Estimates, from a fitted model

# ML-estimated melting point [K]; ML-estimated thermal conductivity [W/(m K)]
Al2Pd 1518 100
Cs4ZnI6 783 0.43
Cl4InTl 604 0.63
Zn0.65Ag0.35I 726 0.80
Cu0.08Mg0.92H2SO5 868 3.1
bismuth dichloride 623 0.9
ILi2Nb3O12 1272 2.0
I4/mcm Na2Ni 602 51